Estimated by a model fitted to DFT

ML-HSE06 gives a nearest-neighbor Fe_Al–C_O pair in sapphire (aluminum oxide) (remark: shallow levels aren't counted) a double donor level (+2/+1) above Ev of 2.71 eV. ML-estimated HSE06 predicts that a nearest-neighbor Hᵢ–Zn_C pair in carbon (C) (No. 227) (remark: shallow levels aren't counted) has an acceptor level (0/-1) above Ev of 1.52 eV. estimated HSE06 predicts that Ti on Ga's site next to interstitial N in beta-Ga2O3 (C2/m) (remark: shallow levels aren't counted) has a double donor level (+2/+1) above Ev of 1.86 eV. ML-predicted HSE06 predicts that a pair made of a vanadium interstitial defect and a Zr-on-O antisite in monoclinic zirconium dioxide (No. 14) (remark: shallow levels aren't counted) has a double donor level (+2/+1) above Ev of 3.57 eV.